Learned estimates of DFT results for materials that may not exist.

We ran ML-r2SCAN on tetragonal ZnIn2HfO6 (I-4m2, tetragonal) and found that its electron polaron mass is 0.395 m_e.